Machine-learning estimates, not calculations

HfO2 [Pca21], F_O-C_i complex
functional: surrogate HSE06
binding energy (positive if they attract) (between neutral defects): 2.33 eV